Properties predicted by machine learning (not first-principles results).

[ML-r²SCAN+rVV10 with HSE06 band edges] Ba2YGaTe5 (Cmc21), F at the Te position (remark: further charges may be stable): transition level above valence band (+1/0) = 1.06 eV
[ML-r²SCAN] Pb4Zr3HfS12 (Pm): electronic permittivity = 8.7
[ML-r²SCAN with HSE06 band edges] Zr3Si2 contact on GaN(10-10) (remark: this method failed a lab check): electron barrier = 0.77 eV
[ML-r²SCAN+rVV10] C10H14CdN4O4 (P-1): formation energy = -0.33 eV/atom